| Formula | Symmetry | System | Theory | Remark | Result |
|---|---|---|---|---|---|
| Cs$_9$Sb$_2$Te$_3$AsP$_6$ | P2$_1$2$_1$2$_1$ | - | ML-r²SCAN | without LO-TO splitting | highest optical phonon frequency at Γ 440 cm^-1 |
| cubic CdSe(110) on LiZnN(110) | - | - | ML-r2SCAN+rVV10 | this method failed a lab check | ideal work of separation 0.77 J m⁻² |
| Al3SbTe3 | Pmm2 | temperature: 300 | ML-r2SCAN+rVV10 | - | average lattice thermal conductivity κ$_L$ at 300 K without isotope scattering (Boltzmann transport equation, r2SCAN) 7.2 W/mK |
| DyCo2Si2 | I4/mmm | - | ML-r²SCAN | - | resistivity ρ at 300 K 13.0 μΩ-cm |
| a-SiO$_2$–HfO$_2$ (86 mol% SiO$_2$, 14 mol% HfO$_2$) | - | - | ML-r²SCAN | a learned potential made the glass | low-frequency dielectric constant 4.78 |
| SrPd2S4 | Fd-3m | - | ML-HSE06 | - | estimated E$_{gap}$ 0.72 eV |
| (100)-oriented PtSbGe surface | P2$_1$3 | - | an ML model of the study of adsorption in HSE06 (starting from r2SCAN's structures) | - | energy of adsorption of OH from the Heyd–Scuseria–Ernzerhof (HSE06) functional 0.15 eV |
| Fm-3m YP(100) on P63/mmc MoTe2(0001) | - | - | ML-r2SCAN+rVV10 with HSE06 band edges | this method failed a lab check | n-type barrier height 0.30 eV |
| PoZnTe$_3$ | Cc | - | ML-r2SCAN+rVV10 | - | effective mass of electrons 0.28 m0 |
| a-Ge$_9$Sb$_{20}$Te$_{36}$Se$_{35}$ (at.%) | - | - | ML-r2SCAN+rVV10 | a learned potential made the glass | formation energy per atom -0.07 eV atom⁻¹ |
| Pm-3m BaSnO3(110) on P63/mmc GaS(0001) | - | - | ML-r2SCAN+rVV10 | this method failed a lab check | ideal work of separation 0.31 J m⁻² |
| a-(SiO$_2$)$_{0.632}$(Ta$_2$O$_5$)$_{0.29}$(HfO$_2$)$_{0.077}$ | - | - | ML-r2SCAN with HSE06's shift | a learned potential made the glass; this method failed a lab check | estimated Tauc gap 5.10 eV |